Surrogate-model predictions

{"formula": "InGaZnO4", "sg": "P2/m", "case": "Ba on Ga's site next to Zn on Ga's site, an ordered alloy", "xc": "ML-HSE06 hybrid DFT", "remark": "shallow levels aren't counted", "trap level Et − Ev (2-/-) [eV]": 1.68}
{"formula": "α-aluminium oxide", "sg": "R-3c", "case": "(Ni_Al + N_O) complex", "xc": "estimated HSE06 hybrid DFT", "remark": "shallow levels aren't counted", "trap level Et − Ev (4-/3-) [eV]": 8.05}
{"formula": "sphalerite-type cadmium telluride", "case": "(P_Te + F_Te) complex", "xc": "estimated HSE06 hybrid DFT", "remark": "shallow levels aren't counted", "trap level Et − Ev (0/2+) [eV]": 0.01}
{"formula": "sinoite (disilicon dinitride oxide)", "case": "(Ni_Si + Li_Si) complex", "xc": "ML-HSE06 hybrid DFT", "remark": "shallow levels aren't counted", "trap level Et − Ev (0/+) [eV]": 0.42}
{"formula": "HfSiO4", "sg": "I41/amd", "case": "B on Hf's site next to Na on Hf's site", "xc": "surrogate HSE06 hybrid DFT", "remark": "shallow levels aren't counted", "trap level Et − Ev (-/0) [eV]": 0.9}
{"formula": "wurtzite ZnO", "sg": "P63mc", "case": "K on Zn's site next to Li on Zn's site", "xc": "estimated HSE06 hybrid DFT", "remark": "shallow levels aren't counted", "trap level Et − Ev (-/0) [eV]": 0.64}
{"formula": "rhombohedral lanthanum aluminum oxide", "sg": "R-3c", "case": "(Mg_La + Cl_O) complex", "xc": "surrogate HSE06 hybrid DFT", "remark": "shallow levels aren't counted", "trap level Et − Ev (+/2+) [eV]": 0.31}
{"formula": "monoclinic zirconium oxide", "case": "(V_O + Mn_Zr) complex", "xc": "ML-estimated HSE06 hybrid DFT", "remark": "shallow levels aren't counted", "trap level Et − Ev (2+/3+) [eV]": 0.69}
{"formula": "cubic yttrium(III) oxide", "case": "(Si_Y + In_Y) complex", "xc": "ML-predicted HSE06 hybrid DFT", "remark": "shallow levels aren't counted", "trap level Et − Ev (2-/-) [eV]": 5.18}
{"formula": "zinc-blende SiGe", "sg": "F-43m", "case": "interstitial Li next to interstitial vanadium (V, which isn't a vacancy), an ordered alloy", "xc": "ML-estimated HSE06 hybrid DFT", "remark": "shallow levels aren't counted", "trap level Et − Ev (0/+) [eV]": 0.91}
{"formula": "rutile germanium oxide", "sg": "P42/mnm", "case": "(Mo_Ge + Al_Ge) complex", "xc": "surrogate HSE06 hybrid DFT", "remark": "shallow levels aren't counted", "trap level Et − Ev (0/+) [eV]": 2.67}
{"formula": "diamond-cubic germanium", "sg": "Fd-3m", "case": "(N_i + C_Ge) complex", "xc": "estimated HSE06 hybrid DFT", "remark": "shallow levels aren't counted", "trap level Et − Ev (0/+) [eV]": 0.23}